Estimates for ideal, clean interfaces

* Gd3NbO7(100) on LiO(11-20): ML-estimated r²SCAN+rVV10 work of separation W_sep 1.62 J/m²
* I41md NbAs(001) on I4/mmm TiGa3(101): ML-estimated r²SCAN+rVV10 work of separation W_sep 3.98 J/m²
* HfIr3(100) on SiO2(001) (P41212): ML-estimated r²SCAN+rVV10 (remark: this method failed a lab check: work of separation) work of separation W_sep 2.7 J/m²
* ZrTe(10-10) on Mo(110): ML-estimated r²SCAN+rVV10 work of separation W_sep 1.96 J/m²
* PrOCl(001) on KZnF3(100): ML-estimated r²SCAN+rVV10 work of separation W_sep 0.59 J/m²
* Pnma CaSnO3(010) on Fm-3m BaO(100): ML-estimated r²SCAN+rVV10 work of separation W_sep 2.6 J/m²
* Sc2C(0001) on CoAl2O4(111): ML-estimated r²SCAN+rVV10 (remark: this method failed a lab check: work of separation) work of separation W_sep 2.74 J/m²
* RuAl(100) on SrBiO3(10-1): ML-estimated r²SCAN+rVV10 (remark: this method failed a lab check: work of separation) work of separation W_sep 3.23 J/m²
* P63/mmc Ti2AlN(0001) on I4/mmm Y2BiO2(103): ML-estimated r²SCAN+rVV10 work of separation W_sep 2.69 J/m²
* Cu(110) on Hf(0001): ML-estimated r²SCAN+rVV10 work of separation W_sep 3.83 J/m²
* Ta(110) on TiPtGe(110): ML-estimated r²SCAN+rVV10 (remark: this method failed a lab check: work of separation) work of separation W_sep 4.24 J/m²
* CsPbCl3(100) on PrOI(001): ML-estimated r²SCAN+rVV10 work of separation W_sep 0.23 J/m²
* ThRh3(110) on Ba2In2O5(100): ML-estimated r²SCAN+rVV10 (remark: this method failed a lab check: work of separation) work of separation W_sep 3.77 J/m²
* NaMgAs(001) on NaLuS2(10-14): ML-estimated r²SCAN+rVV10 work of separation W_sep 0.4 J/m²
* Pnma LaGaO3(001) on P21/c Sr2B2O5(001): ML-estimated r²SCAN+rVV10 work of separation W_sep 1.29 J/m²
* Ti3Ge(101) on trigonal GeO2(10-10): ML-estimated r²SCAN+rVV10 (remark: this method failed a lab check: work of separation) work of separation W_sep 3.61 J/m²
* Cr3C2(001) on MgPdF6(01-12): ML-estimated r²SCAN+rVV10 (remark: this method failed a lab check: work of separation) work of separation W_sep 4.42 J/m²
* Ag(111) on Hf3AlN(001): ML-estimated r²SCAN+rVV10 work of separation W_sep 2.5 J/m²
* LaRh(010) on Be(0001): ML-estimated r²SCAN+rVV10 work of separation W_sep 2.22 J/m²
* Ia-3 Pr2O3(110) on Fddd RuAl2(111): ML-estimated r²SCAN+rVV10 work of separation W_sep 1.75 J/m²
* Ti2AlC(0001) on Ag2F(10-10): ML-estimated r²SCAN+rVV10 work of separation W_sep 4.43 J/m²
* YB12(100) on Bi2Ru2O7(100): ML-estimated r²SCAN+rVV10 work of separation W_sep 3.25 J/m²
* Fm-3m Al(100) on F-43m CdTe(100): ML-estimated r²SCAN+rVV10 (remark: this method failed a lab check: work of separation) work of separation W_sep 0.9 J/m²
* I4/mmm NbGa3(001) on Pm-3n Nb3Au(100): ML-estimated r²SCAN+rVV10 work of separation W_sep 3.83 J/m²